compound & space group & system & method & work function [eV] \\
\hline
Pt4CuBe2 & I4/mmm & (103) surface & ML-r²SCAN & 5.05 \\
IrZrHo & I4/mmm & (103)-oriented surface & ML-r²SCAN+rVV10 & 3.44 \\
AuNi$_{7}$Co$_{4}$ & P-3m1 & (01-14)-oriented surface & ML-r²SCAN & 4.94 \\
La$_{4}$Sb$_{3}$Se & P2/c & (010)-oriented surface & ML-r²SCAN+rVV10 & 3.24 \\
Ga$_{4}$Ca$_{5}$ & C2/m & (100)-oriented surface & ML-r²SCAN & 2.74 \\
FeSrB & P4/nmm & (001)-oriented surface & ML-r²SCAN & 3.21 \\
Mo$_{2}$VSb & Fm-3m & (211)-oriented surface & ML-r²SCAN+rVV10 & 4.19 \\
DyGeSn & P6$_{3}$/mmc & (11-20)-oriented surface & ML-r²SCAN & 3.94 \\
Th2GaZn & Cmcm & (010) surface & ML-r²SCAN & 3.39 \\
RuZr$_{4}$ & I4/m & (120)-oriented surface & ML-r²SCAN & 3.55 \\
AlBeMn$_{2}$ & P2$_{1}$/m & (20-1)-oriented surface & ML-r²SCAN & 4.46 \\
Ni$_{3}$Cu$_{6}$In$_{2}$Mg$_{2}$N$_{5}$ & Cm & (20-1)-oriented surface & ML-r²SCAN & 4.37 \\